Machine-learning estimates, not calculations

surrogate r2SCAN+rVV10 run on tantalum(V) nitride (011) covered by CuAu(101) (remark: this method failed its lab check) finished: ideal work of separation = 1.3 J/m^2
surrogate r2SCAN+rVV10 run on Fm-3m PbSe(100) on I4/mmm Sr4P2O(001) finished: ideal work of separation = 0.81 J/m^2
surrogate r2SCAN+rVV10 run on LiZn(110)/indium phosphide (100) (remark: this method failed a lab check: work of separation) finished: ideal work of separation = 1.86 J/m^2
surrogate r2SCAN+rVV10 run on Sr-terminated strontium zirconate (010) covered by titanium aluminide (101) (remark: this method failed a lab check: a work of adhesion's change between two substrates) finished: ideal work of separation = 1.09 J/m^2
surrogate r2SCAN+rVV10 run on thorium monophosphide (100)/Nb3Te(100) finished: ideal work of separation = 2.25 J/m^2
surrogate r2SCAN+rVV10 run on zirconium monotelluride (10-11)/Lu2WO6(001) (remark: this method failed a lab check: work of separation) finished: ideal work of separation = 2.23 J/m^2
surrogate r2SCAN+rVV10 run on C2/m BiS2(10-1) on Pnma YCuS2(100) finished: ideal work of separation = 1.03 J/m^2
surrogate r2SCAN+rVV10 run on titanium monoboride (101)/molybdenum(110) finished: ideal work of separation = 4.88 J/m^2
surrogate r2SCAN+rVV10 run on BST50(100) [perovskite (110)]/CdZnTe2(100) [zincblende (110)] finished: ideal work of separation = 0.67 J/m^2
surrogate r2SCAN+rVV10 run on Nb4O5(201)/indium monoselenide (0001) (P-6m2) (remark: this method failed a lab check: work of separation) finished: ideal work of separation = 0.69 J/m^2
surrogate r2SCAN+rVV10 run on molybdenum monoboride (112) covered by rhenium(0001) (remark: this method has passed no lab check, and failed one on pairs that react) finished: ideal work of separation = 4.93 J/m^2
surrogate r2SCAN+rVV10 run on iridium monosilicide (010)/tantalum diboride (0001) finished: ideal work of separation = 4.94 J/m^2
surrogate r2SCAN+rVV10 run on ditantalum silicide (112)/nickel(111) finished: ideal work of separation = 4.7 J/m^2
surrogate r2SCAN+rVV10 run on CaAg(111)/cadmium diarsenide (110) (remark: this method failed a lab check: work of separation) finished: ideal work of separation = 1.59 J/m^2
surrogate r2SCAN+rVV10 run on iridium(111)/dicobalt boride (101) finished: ideal work of separation = 5.29 J/m^2
surrogate r2SCAN+rVV10 run on P4/mmm MnPt(101) on I4/mmm Gd2BiO2(001) finished: ideal work of separation = 2.75 J/m^2
surrogate r2SCAN+rVV10 run on cubic tantalum nitride (100)/cesium dichloroiodide (01-12) (remark: this method failed a lab check: work of separation) finished: ideal work of separation = 1.4 J/m^2
surrogate r2SCAN+rVV10 run on pentamolybdenum trisilicide (110)/lithium iodide (110) (remark: this method failed a lab check: work of separation) finished: ideal work of separation = 0.8 J/m^2
surrogate r2SCAN+rVV10 run on I4/mcm Ta2B(101) on C2/c Ta2O5(100) (remark: this method failed a lab check: work of separation) finished: ideal work of separation = 2.76 J/m^2
surrogate r2SCAN+rVV10 run on P6/mmm AlB2(10-11) on P-43n Ag3PO4(110) (remark: this method failed a lab check: work of separation) finished: ideal work of separation = 2.13 J/m^2
surrogate r2SCAN+rVV10 run on Mg3Nb6O11(01-12)/zinc orthostannate (001) [spinel (100)] finished: ideal work of separation = 2.08 J/m^2
surrogate r2SCAN+rVV10 run on Ba3P2O8(0001)/trigonal germanium dioxide (10-10) finished: ideal work of separation = 0.67 J/m^2
surrogate r2SCAN+rVV10 run on hafnium dihydride (112)/ScPt3(100) finished: ideal work of separation = 3.87 J/m^2
surrogate r2SCAN+rVV10 run on P4/mcc TaTe4(100) on I4/m Nb4N5(001) finished: ideal work of separation = 0.89 J/m^2